Machine-learning estimates for materials that may not exist (not first-principles results)

1. orthorhombic MgLaZr2N4 [Imma]: ML-DFT (r2SCAN) bulk over shear modulus 1.6
2. orthorhombic Be5O6 (001) surface [Pnna], from the bulk band edges: ML-DFT (r2SCAN) electron affinity 1.7 eV